Q: What does ML-r2SCAN+rVV10 give for Rb<sub>2</sub>TeSe<sub>2</sub> (Cmc2<sub>1</sub>)?
A: The highest longitudinal phonon frequency at gamma is 218 cm-1.

Q: What does ML-r²SCAN give for Sc2TaPd9 (P4/mmm)?
A: The resistivity times mean free path is 32.8 ×10⁻¹⁶ Ω m².

Task: estimate the ML-r²SCAN result for La<sub>2</sub>Rh<sub>2</sub>In<sub>3</sub> (C2/m).
Answer: elastic constant (C66) 25.2 GPa

Q: What does ML-r²SCAN give for MgIr (Pm-3m)?
A: The widest phonon gap is 67 cm-1.

Task: estimate the ML-r²SCAN result for BaPd6Sn4 (P-6m2).
Answer: states at Fermi level 0.421 per eV per atom

Q: What does ML-r2SCAN shifted to the HSE06 gap give for RuNaF6 (R-3m)?
A: The efficiency of an ideal solar cell 0.5 μm thick by direct absorption is 0.3 %.

Task: estimate the ML-r²SCAN result for AgZn<sub>8</sub> (I4/mmm).
Answer: lowest plasma frequency 8.85 eV

Task: estimate the ML-r²SCAN result for V6Co12Tb (R-3m) (remark: 4f moments left out).
Answer: spin polarisation of current 28 %

Q: What does ML-HSE06 give for Li<sub>5</sub>Y<sub>8</sub>B<sub>7</sub>S<sub>25</sub> (P2<sub>1</sub>/c)?
A: The refractive index is 2.30.

Q: What does ML-r2SCAN+rVV10 give for amorphous Hf<sub>15.6</sub>Ti<sub>14.3</sub>Al<sub>4.1</sub>O<sub>66</sub> (remark: a learned potential made the glass)?
A: The mean bond length is 2.014 Å.

Q: What does ML-r²SCAN give for TmBO<sub>3</sub> (thulium orthoborate) (P-1) (T/K = 300)?
A: The heat capacity weighted anharmonic linewidth percent of frequency is 2.32.

Q: What does ML-r²SCAN give for Sc<sub>6</sub>P<sub>3</sub>SeS<sub>2</sub> (Pm)?
A: The volume is 18.9 Å³ per atom.

Q: What does ML-r²SCAN give for TbMgRu (P-62m)?
A: The volume is 20.4 Å³ per atom.

Task: estimate the ML-r2SCAN+rVV10 result for C<sub>4</sub>H<sub>12</sub>Cl<sub>3</sub>CuBi<sub>2</sub> (P-1).
Answer: predicted least direct gap 2.43 eV

Task: estimate the ML-r2SCAN+SOC result for SrTh2N3F (R-3m).
Answer: conduction spin splitting coefficient α 0.0000 eV Å

Q: What does ML-r2SCAN+rVV10 shifted to the HSE06 gap give for C<sub>5</sub>H<sub>9</sub>Br<sub>3</sub>O<sub>2</sub> (P2<sub>1</sub>/m)?
A: The birefringence at long wavelengths is 0.115.